triclinic Cr2Ca5C7 in P-1 was studied in ML-r²SCAN, where its optical dielectric constant equals 10.2.
MgAl2ZnO5 in Pbca was studied in ML-HSE, where its optical dielectric constant equals 2.98.
Within ML-r²SCAN and r²SCAN+rVV10, orthorhombic Cd5Al4GeS14 in I222 is found to have an optical dielectric constant of 5.06.
Within ML-HSE, PtGeSe4 in C2/m is found to have an optical dielectric constant of 12.5.
La2Tl4Te9 in R-3 was studied in ML-r²SCAN and r²SCAN+rVV10, where its optical dielectric constant equals 13.5.
CeOI in P1 was studied in ML-HSE, where its optical dielectric constant equals 4.33.
Rb2SrBeH6 in Fm-3m was studied in ML-HSE, where its optical dielectric constant equals 2.96.
triclinic Ti8CaBa7O24 in P-1 was studied in ML-HSE, where its optical dielectric constant equals 4.98.